Calculated results with some random noise added

| Formula | Symmetry | System | Method | Remark | Result |
|---|---|---|---|---|---|
| AlN (aluminum nitride) | - | carbon substitutional on nitrogen adjacent to a sulfur substitutional on nitrogen (C_N–S_N) | approximate HSE06 hybrid DFT | - | association energy (isolated defects minus complex) for neutral pair from neutral constituents 4.27 eV |
| monoclinic HfZrO4 (hafnium zirconium oxide) | Pc | lanthanum substitutional on hafnium adjacent to a tantalum substitutional on hafnium (La_Hf–Ta_Hf), chemically ordered alloy | approximate HSE06 hybrid DFT | some electrons of La_Hf–Ta_Hf(-4) may be the host's own; some electrons of Ta_Hf(-3) may be the host's own | association energy (isolated defects minus complex) for La_Hf[−1] + Ta_Hf[−3] → (La_Hf–Ta_Hf)[−4] -0.07 eV |
| 4H-SiC | - | boron substitutional on carbon adjacent to a sulfur substitutional on carbon (B_C–S_C) | approximate HSE06 hybrid DFT | - | association energy (isolated defects minus complex) for B_C[−1] + S_C[+1] → (B_C–S_C)[0] 0.87 eV |
| m-ZrO2 | - | nitrogen substitutional on oxygen adjacent to a silicon substitutional on zirconium (N_O–Si_Zr) | approximate HSE06 hybrid DFT | N_O–Si_Zr(+4) has rearranged away from the named sites | association energy (isolated defects minus complex) for N_O[+4] + Si_Zr[0] → (N_O–Si_Zr)[+4] 2.33 eV |
| c-In2O3 | - | tin substitutional on indium adjacent to a fluorine interstitial defect (Sn_In–F_i) | approximate HSE06 hybrid DFT | F_i can rearrange into a lower defect | association energy (isolated defects minus complex) for Sn_In[+1] + F_i[−1] → (Sn_In–F_i)[0] 0.97 eV |
| CuAu-type GaInAs2 | - | beryllium substitutional on gallium adjacent to a zinc substitutional on gallium (Be_Ga–Zn_Ga), chemically ordered alloy | approximate HSE06 hybrid DFT | - | association energy (isolated defects minus complex) for neutral pair from neutral constituents 0.02 eV |
| alpha-quartz SiO2 | P3221 | Hf on Si's site next to interstitial H | approximate HSE06 hybrid DFT | - | association energy (isolated defects minus complex) for neutral pair from neutral constituents 0.69 eV |
| beta-Si3N4 | P63/m | magnesium substitutional on silicon adjacent to a titanium substitutional on silicon (Mg_Si–Ti_Si) | approximate HSE06 hybrid DFT | - | association energy (isolated defects minus complex) for E_F at midgap 0.34 eV |